Formula & Method & Remark & Result \\
\hline
Ge/Zn$_{0.75}$Mg$_{0.25}$S heterostructure, coherently strained to (001)-oriented Zn$_{0.5625}$Mg$_{0.4375}$S & ML-HSE06 + spin-orbit coupling & this method failed a lab check & valence band step from Zn$_{0.75}$Mg$_{0.25}$S to Ge 2.41 eV \\
In0.875Ga0.125As/MgS on Si0.34375Ge0.65625(001) & ML-HSE06 + spin-orbit coupling & this method failed a lab check & valence band step from MgS to In$_{0.875}$Ga$_{0.125}$As 2.54 eV \\
GaAs$_{0.4375}$P$_{0.5625}$/Si$_{0.03125}$Ge$_{0.96875}$ heterostructure, coherently strained to (001)-oriented GaAs & ML-HSE06 + spin-orbit coupling & this method failed a lab check & valence band step from Si$_{0.03125}$Ge$_{0.96875}$ to GaAs$_{0.4375}$P$_{0.5625}$ -0.71 eV \\
In$_{0.1875}$Al$_{0.8125}$As/GaAs$_{0.0625}$Sb$_{0.9375}$ heterostructure, coherently strained to (001)-oriented AlAs & ML-HSE06 + spin-orbit coupling & this method failed a lab check & valence band step from GaAs$_{0.0625}$Sb$_{0.9375}$ to In$_{0.1875}$Al$_{0.8125}$As -1.48 eV \\
InP$_{0.75}$Sb$_{0.25}$/In$_{0.1875}$Al$_{0.75}$Ga$_{0.0625}$As$_{0.125}$Sb$_{0.875}$ heterostructure, coherently strained to (001)-oriented GaSb & ML-HSE06 + spin-orbit coupling & this method failed a lab check & valence band step from In$_{0.1875}$Al$_{0.75}$Ga$_{0.0625}$As$_{0.125}$Sb$_{0.875}$ to InP$_{0.75}$Sb$_{0.25}$ -0.21 eV \\
In0.6875Al0.3125As0.75Sb0.25/Hg0.4375Zn0.125Mg0.4375S0.75Te0.25 on InP(001) & ML-HSE06 + spin-orbit coupling & this method failed a lab check & valence band step from Hg$_{0.4375}$Zn$_{0.125}$Mg$_{0.4375}$S$_{0.75}$Te$_{0.25}$ to In$_{0.6875}$Al$_{0.3125}$As$_{0.75}$Sb$_{0.25}$ 0.95 eV \\
In0.0625Al0.9375N/GaN on In0.3125Ga0.6875N(0001) & ML-HSE06 + spin-orbit coupling & this method failed a lab check & valence band step from GaN to In$_{0.0625}$Al$_{0.9375}$N -0.42 eV \\
Si$_{0.9375}$Sn$_{0.0625}$/Hg$_{0.5}$Zn$_{0.5}$S heterostructure, coherently strained to (001)-oriented Si$_{0.5}$Ge$_{0.5}$ & ML-HSE06 + spin-orbit coupling & this method failed a lab check & valence band step from Hg$_{0.5}$Zn$_{0.5}$S to Si$_{0.9375}$Sn$_{0.0625}$ 0.81 eV \\